Estimated by a model fitted to DFT

Within surrogate r²SCAN, palladium hopping between interstitial positions in HfO₂ (hafnium dioxide) in Pca2₁ (polar orthorhombic, q=0) is found to have a migration barrier of 1.41 eV.